# Estimates from a network trained on simulations for possibly hypothetical materials

Calculations on triclinic Ba5La4YCuO13 (P-1, #2) with ML-r²SCAN yield a modulus of elasticity in shear of 38.2 GPa. With ML-r2SCAN+rVV10, we obtain for amorphous Al0.32Si0.27Ga0.21Sn0.2O1.735 (remark: a learned potential made the glass) a density (d) of 4.05 g/cm³. Calculations on monoclinic HfTe3 (10-1) deposited on rhombohedral CsICl2 (0001), lattice match 2 with ML-r2SCAN+rVV10 (remark: this method failed a lab check) yield a work of separation per unit area of 0.20 J/m². With ML-r²SCAN, we obtain for a (101)-oriented surface of tetragonal Ru2AlAs (P4/mmm, #123) a surface formation energy of 1.56 J/m².